Rough figures, taken from calculations and perturbed at random

Compound	Space group	System	Theory	Remark	Result
cubic Sc2O3	Ia-3	N on O's site next to Zr on Sc's site	approximate HSE06	-	trap level E<sub>t</sub> − E<sub>v</sub> (1+/0) 1.13 eV
o-hafnium oxide	Pca2<sub>1</sub>, #29	nearest-neighbor Si<sub>Hf</sub>–v<sub>Hf</sub> pair	approximate HSE06	the host may rearrange around Si_Hf–v_Hf(-2); Si_Hf–v_Hf(-4) may not be converged	trap level E<sub>t</sub> − E<sub>v</sub> (2-/4-) 1.89 eV
wurtzite aluminum nitride	-	nearest-neighbor B<sub>Al</sub>–Zr<sub>Al</sub> pair	approximate HSE06	-	trap level E<sub>t</sub> − E<sub>v</sub> (1+/0) 4.64 eV
alpha-alumina	R-3c, #167	nearest-neighbor C<sub>O</sub>–C<sub>O</sub> pair	approximate HSE06	a level of C_O–C_O may be missing	trap level E<sub>t</sub> − E<sub>v</sub> (1+/0) 4.16 eV
HZO	Pc, #7	nearest-neighbor Al<sub>Zr</sub>–Al<sub>Zr</sub> pair, ordered mixed crystal	approximate HSE06	the host may rearrange around Al_Zr–Al_Zr(0)	trap level E<sub>t</sub> − E<sub>v</sub> (0/2-) 2.24 eV
diamond cubic silicon	Fd-3m, #227	nearest-neighbor Zn<sub>Si</sub>–Fe<sub>i</sub> pair	approximate HSE06	-	trap level E<sub>t</sub> − E<sub>v</sub> (0/1-) 0.7 eV
B1 magnesium oxide	-	nearest-neighbor N<sub>O</sub>–N<sub>O</sub> pair	approximate HSE06	-	trap level E<sub>t</sub> − E<sub>v</sub> (3+/2+) 0.75 eV
3C-SiC	F-43m	Cl on C's site	approximate HSE06	-	trap level E<sub>t</sub> − E<sub>v</sub> (2+/1+) 2.38 eV